Estimates for ideal, clean interfaces

{"formula": "rhombohedral B13C2 (01-15)/tetragonal ThOTe (001) interface", "xc": "ML-estimated r²SCAN+rVV10", "remark": "this method failed a lab check: work of separation", "work of separation [J/m^2]": 0.99}
{"formula": "monoclinic YTaO4 (001)/cubic SiGe (110) interface", "xc": "ML-estimated r²SCAN+rVV10", "work of separation [J/m^2]": 1.07}
{"formula": "Fm-3m VN(100) on I4/mmm SrGa4(112)", "xc": "ML-estimated r²SCAN+rVV10", "work of separation [J/m^2]": 1.04}
{"formula": "hexagonal MoN (10-11)/cubic SrTiO3 (110) interface", "xc": "ML-estimated r²SCAN+rVV10", "remark": "this method failed a lab check: work of separation", "work of separation [J/m^2]": 1.78}
{"formula": "hexagonal ZrNi3 (0001)/hexagonal ZrB2 (10-11) interface", "xc": "ML-estimated r²SCAN+rVV10", "work of separation [J/m^2]": 4.06}
{"formula": "Pmn21 AgCd2GaS4(100) on P-3m1 Nd2O2S(0001)", "xc": "ML-estimated r²SCAN+rVV10", "work of separation [J/m^2]": 0.65}
{"formula": "TiSi2 (001) (Cmcm)/hexagonal Y5Ge3 (10-10) interface", "xc": "ML-estimated r²SCAN+rVV10", "work of separation [J/m^2]": 2.33}
{"formula": "cubic K (100)/orthorhombic CrB4 (101) interface", "xc": "ML-estimated r²SCAN+rVV10", "work of separation [J/m^2]": 1.29}